## P6/mmm NdGa2(10-11) on F-43m GaAs(110)
ML-r2SCAN+rVV10 with HSE06 band edges results
remark: this method failed a lab check; 4f levels left out
electron barrier: 0.66 eV

## orthorhombic HfSi(210) contact on trigonal SiO₂(10-10)
ML-r2SCAN+rVV10 with HSE06 band edges results
remark: this method failed a lab check
electron barrier: 3.32 eV

## hexagonal TaS₂(0001) contact on orthorhombic AlGaN₂(010) [wurtzite (10-10)], lattice match 2
ML-r2SCAN+rVV10 with HSE06 band edges results
remark: this method failed a lab check
electron barrier: 2.95 eV

## cubic Cr(100) contact on orthorhombic LaAsTe(101)
ML-r2SCAN+rVV10 with HSE06 band edges results
remark: this method failed a lab check
electron barrier: 0.17 eV